Crystal, Symmetry, Case, Theory, Formation energy [eV]
BaNd2O4, "Pnma, no. 62", "neutral O vacancy, O-rich regime", ML-r²SCAN, 6.66
DyAlB4, "Pbam, no. 55", "neutral B vacancy, B-rich regime", ML-r²SCAN, 2.26
Ti2Pb2N, "P-3m1, no. 164", "neutral Pb vacancy, Pb-rich regime", ML-r²SCAN+rVV10, 0.53
BaTiCr2Se6, "P1, no. 1", "neutral Se vacancy, Se-rich regime", ML-r²SCAN, 2.17
HfCoS3, "R-3, no. 148", "neutral S vacancy, S-rich regime", ML-r²SCAN, 3.28
Sc2NiGa, "P21/m, no. 11", "neutral Sc vacancy, Sc-rich regime", ML-r²SCAN, 2.73
Na3AgHgSb2, "Pc, no. 7", "neutral Ag vacancy, Ag-rich regime", ML-r²SCAN, 0.66
Zr5CuGa3, "P63/mcm, no. 193", "neutral Cu vacancy, Cu-rich regime", ML-r²SCAN, 0.71